These notes report only estimates from a machine-learned model of what the named methods would give, not calculations or measurements. Some random noise has been added.

Turning to a vacant site bordered by three C and one Al in substitutional positions in germanium (remark: all defects neutral), the ML-HSE06 total cluster binding energy amounts to 0.8 eV.
The dopant segregation energy (best interface site relative to the semiconductor interior, negative if the interface is preferred) that ML-r2SCAN assigns to a single O interstitial at an interface site in the amorphous Ga0.7La0.3O1.5/Si(001) stack (remark: an idealized interface; a learned potential made the glass) is -1.2 eV.
We report the ML-r2SCAN best-site segregation energy (interface minus semiconductor interior) for substitutional Sn on the Si site at an interface site in the YB12/SiGe(110) stack (remark: an idealized interface) as about 0.1 eV.
Applied to Nb(110) on TiN(001) (rock salt structure) with 13.4 atoms/nm² of N where the two meet (remark: not checked against measurements), ML-r2SCAN gives the relaxed work of separation as about 0.6 J/m2.
When the nearest-neighbour configuration of the Sb-on-Zn substitution and a single Zn vacancy in ZnTe is treated with ML-HSE06, the neutral complex binding energy is 3.14 eV.
According to ML-r2SCAN, the interfacial work of separation (both surfaces relaxed, impurity retained by the one that binds it more strongly) for the Cu(111)-on-MnP-type NiSi(011) interface carrying Cl at an areal density of 3.8 nm^-2 (remark: not checked against measurements) equals 0.69 J/m2.
Property: segregation energy (final minus initial energy as the dopant leaves the semiconductor interior for the best interface site); system: Se substituting for Si at the plane of contact between CaGe and Si(001) (remark: an idealized interface); ML-r2SCAN value: -2.6 eV.
